Machine-learning estimates, not calculations

2H-MoS2, nearest-neighbor pair of F at a S site and Cl at a S site | ML-estimated HSE06 (remark: shallow levels aren't counted) | 0/-1 thermodynamic level below the CBM: 0.05 eV
LaAlO3, Fe interstitial [+2], rhombohedral | ML-estimated HSE06 | hopping barrier for long-range diffusion: 2.03 eV
w-AlN, complex of a Mg atom occupying an Al site and interstitial Cl | estimated HSE06 (remark: shallow levels aren't counted) | E(0/-1) − E_VBM: 3.74 eV
monoclinic ZrO2, Fe_Zr-Li_i pair | ML-predicted HSE06 | energy lowering upon pairing, Fe_Zr(-2) + Li_i(+1) → Fe_Zr–Li_i(-1): 1.03 eV
InGaZnO4 (P2/m), nearest-neighbour configuration of As on the O sublattice and the O interstitial, an ordered alloy | ML-HSE06 (remark: shallow levels aren't counted) | transition level above valence band (+3/+1): 1.54 eV
InP (F-43m), Nb migration by the vacancy mechanism, zinc-blende, on In's site, paired with a vacancy of In, charge -1 | surrogate r2SCAN | long-range migration barrier: 1.9 eV
α-quartz SiO2, interstitial N beside a Fe atom at an interstitial site | surrogate HSE06 | binding energy (positive if they attract) (Fe_i(+1) + N_i(-1) → Fe_i–N_i(0)): 2.38 eV
h-BN (P63/mmc), complex of substitutional C on the N site and a single Cr interstitial at nearest-neighbour separation | surrogate HSE06 | binding energy (attraction positive) for C_N(0) + Cr_i(+1) → C_N–Cr_i(+1): 2.99 eV